Machine-learning estimates for materials that may not exist (not calculations)

LiBiUSe₄ (Imma, orthorhombic); ML-r2SCAN+rVV10 shifted to the HSE06 gap; birefringence at 589 nm 0.222
BaSrSbAsO₇ (P1, triclinic); ML-r2SCAN shifted to the HSE06 gap; birefringence at 589 nm 0.033
Sr₂Si(MoO₄)(Mo₂O₇) (P2₁/c, monoclinic); ML-r2SCAN+U shifted to the HSE06 gap; birefringence at 589 nm 0.57
Li₆Sc₅Al₃B₆O₂₄ (P2₁, monoclinic); ML-r2SCAN shifted to the HSE06 gap; birefringence at 589 nm 0.030
Tl₂Sr(PoO₄)₂ (R3̄m, rhombohedral); ML-r2SCAN shifted to the HSE06 gap; birefringence at 589 nm 0.071
K5Nb(ON)8 (P2221); ML-r2SCAN shifted to the HSE06 gap; birefringence at 589 nm 0.119
Ra2TeS (R3m); ML-r2SCAN+rVV10 shifted to the HSE06 gap; birefringence at 589 nm 0.047
BaWO₃(TeO₃) (P2₁/c, monoclinic); ML-r2SCAN shifted to the HSE06 gap; birefringence at 589 nm 0.107
PbCo₃(Nb₂O₇)₂ (P2₁/c, monoclinic); ML-r2SCAN+U shifted to the HSE06 gap; birefringence at 589 nm 0.060
ScCuMgS3 (P21/m); ML-r2SCAN shifted to the HSE06 gap + spin-orbit coupling; birefringence at 589 nm 0.250
C₂H₄LiO₅As (Cm, monoclinic); ML-r2SCAN+rVV10 shifted to the HSE06 gap; birefringence at 589 nm 0.061
KAgTe₂O₇ (P1̄, triclinic); ML-r2SCAN shifted to the HSE06 gap; birefringence at 589 nm 0.105
C₆H₅PdOS (P2₁2₁2₁, orthorhombic); ML-r2SCAN+rVV10 shifted to the HSE06 gap; birefringence at 589 nm 0.51
BaCrSe₄ (P2₁/c, monoclinic); ML-r2SCAN+rVV10 shifted to the HSE06 gap; birefringence at 589 nm 0.60
KLi2Cd2F7 (I4/mmm); ML-r2SCAN shifted to the HSE06 gap; birefringence at 589 nm 0.0035
GaSO₃Cl₂F (P1̄, triclinic); ML-r2SCAN shifted to the HSE06 gap; birefringence at 589 nm 0.124
Mn5V(PO4)6 (P1); ML-r2SCAN+U shifted to the HSE06 gap; birefringence at 589 nm 0.183
Al₃CrSb₂(VO₄)₆ (R3, rhombohedral); ML-r2SCAN+U shifted to the HSE06 gap; birefringence at 589 nm 0.127
La₂Mg₃Si₃O₁₂ (P4₂/mmc, tetragonal); ML-r2SCAN shifted to the HSE06 gap; birefringence at 589 nm 0.0126
Rb2BeSiTe4 (I-42m); ML-r2SCAN+rVV10 shifted to the HSE06 gap; birefringence at 589 nm 0.32
BaCaHgP₂ (Cmc2₁, orthorhombic); ML-r2SCAN+rVV10 shifted to the HSE06 gap; birefringence at 589 nm 0.222
Na₃LiSc₄O₈ (P6/mmm, hexagonal); ML-r2SCAN shifted to the HSE06 gap; birefringence at 589 nm 0.098
Mg₂Y₃CrS₈ (R3̄m, rhombohedral); ML-r2SCAN shifted to the HSE06 gap; birefringence at 589 nm 0.033
ZnInAlSnN₄ (P2₁, monoclinic); ML-r2SCAN+rVV10 shifted to the HSE06 gap; birefringence at 589 nm 0.043
BaBe(BO₃)F (P6̄, hexagonal); ML-r2SCAN shifted to the HSE06 gap; birefringence at 589 nm 0.054
KSrSbCl₆ (P312, trigonal); ML-r2SCAN+rVV10 shifted to the HSE06 gap; birefringence at 589 nm 0.026
Li2TlY3Se6 (R32); ML-r2SCAN shifted to the HSE06 gap; birefringence at 589 nm 0.065
La₃BeSbS₇ (P6₃, hexagonal); ML-r2SCAN shifted to the HSE06 gap; birefringence at 589 nm 0.077
CaMg7Br16 (P312); ML-r2SCAN+rVV10 shifted to the HSE06 gap; birefringence at 589 nm 0.0096
Tl3Sn2PaO6 (C2/m); ML-r2SCAN+U shifted to the HSE06 gap; birefringence at 589 nm 0.37
SrCaZnAs2 (Cmc21); ML-r2SCAN shifted to the HSE06 gap + spin-orbit coupling; birefringence at 589 nm 0.131
Li₂S₂O₇ (P1̄, triclinic); ML-r2SCAN shifted to the HSE06 gap; birefringence at 589 nm 0.0204